Rb₂CuCdF₆ in Cmmm | ML-r²SCAN+U | elastic constant (C33): 101 GPa
Ba2Pt6SbB in R-3m | ML-DFT-r2SCAN | elastic constant (C33): 166 GPa
Cu₂InPSe₄ in I4̄2m | ML-r²SCAN+rVV10 | elastic constant (C33): 76 GPa
Ca₃Mg₈Zn₂Ag₇ in R3̄m | ML-DFT-r2SCAN | elastic constant (C33): 79 GPa
Pd₂Ag₂Sn in C2/m | ML-DFT-r2SCAN | elastic constant (C33): 176 GPa
Ca₄Mg₂Sn₉Te₁₄P in P3m1 | ML-DFT-r2SCAN | elastic constant (C33): 63 GPa
CeCoSn in Pnma | ML-DFT-r2SCAN | elastic constant (C33): 111 GPa
MoRh₆Pt in C2/m | ML-DFT-r2SCAN | elastic constant (C33): 464 GPa
La₅Zn₇AgPt₅ in P2₁/m | ML-DFT-r2SCAN | elastic constant (C33): 127 GPa
La2CdPdO6 in R-3 | ML-r²SCAN+U | elastic constant (C33): 201 GPa
Ca₂CrRhGe₄ in Pm | ML-DFT-r2SCAN | elastic constant (C33): 126 GPa
RuAu₃P₃ in P2₁/c | ML-r²SCAN+rVV10 | elastic constant (C33): 220 GPa